Output of a DFT surrogate for known or invented materials (not simulated directly)

ML-r²SCAN+rVV10 gives a-(HfO2)0.529(Na2O)0.176(GeO2)0.176(SnO2)0.118 (remark: a learned potential made the glass) a mass density ρm of 6.65 g/cm³.
ML-r2SCAN meta-GGA predicts that Ta2NbAs2PO15 in P41212 has a shear modulus of 57 GPa.
ML-r2SCAN meta-GGA gives the point defect V_Rh^{0} in La6RhZn in #139 (Rh-rich limit) a formation energy of 2.07 eV.
ML-r2SCAN meta-GGA predicts that ZrMn2AlCr2Sn2 in Fm-3m has an enthalpy of formation of -0.14 eV/atom.
ML-r²SCAN+rVV10 gives a Nb(110) contact to single-layer GeS a work of adhesion W_adh for rigid separation of 4.92 J m⁻².
an ML model of a dielectric-dependent hybrid+SOC predicts that a La0.5Y0.5Al0.75Sc0.25O3/KNbO3 heterostructure on SrZr0.5Sn0.5O3(001) (remark: this method failed a lab check) has a valence band offset of La0.5Y0.5Al0.75Sc0.25O3 with respect to KNbO3 of -0.33 eV.
ML-r2SCAN meta-GGA gives BaMg3Sc9 in #12 a compression modulus of 42.3 GPa.
ML-r²SCAN+rVV10 with HSE06 band edges gives the point defect Si_Pu in K2AcPuS4 in #10 (remark: further charges may be stable) a (0/−) level relative to the valence band maximum of 1.85 eV.
ML-r²SCAN with HSE06 band edges predicts that NbB/GaAs(110) (remark: this method failed a lab check) has a barrier height ΦBn of 0.54 eV.
ML-HSE06 hybrid DFT gives NaGaSi2O6 clinopyroxene (remark: without LO-TO splitting) a highest phonon wavenumber at q = 0 (without LO–TO splitting) of 1091 1/cm.
ML-r²SCAN+U gives SmFe2O5 in #55 a hole effective mass mh* of 7.1 m_0.
ML-r2SCAN meta-GGA gives dilute-limit Y incorporation in body-centered cubic Ta a solution energy E_sol (elemental solute reference) of 2.10 eV.